Approximate values from a learned model for real and hypothetical materials (not calculations):

With ML-r2SCAN, we obtain for orthorhombic AsDy2Ni3 [Imm2, no. 44] a plasma frequency ωp of 2.9 eV.